amorphous Sn74Al22Cr4 oxide / ML-r2SCAN+rVV10 (remark: a learned potential made the glass) / Young's modulus 138 GPa